Estimates, from a fitted model

# ML-estimated bulk modulus [GPa]; ML-estimated thermal conductivity [W m⁻¹ K⁻¹]; ML-estimated Debye temperature θ_D [K]; ML-estimated volume per atom [Å³ per atom]; ML-estimated rigidity [GPa]
Li5Sc3Ag4O9 = 102, 3.06, 380, 12.01, 38.9
HoSi2Pt3 = 182, 10.6, 280, 16.24, 63
Tb0.02Gd1.98O3 = 132, 4.55, 370, 15.77, 58
ZrZn2Sn2Pb4Se10 = 44.0, 0.437, 180, 26.4, 21.2
La2Ge2In = 61, 10.0, 240, 26.0, 31.9
AlGaTe3 = 30.2, 1.44, 200, 31.3, 16.0
Rb4Ni23 = 105, 32.6, 340, 14.30, 48.8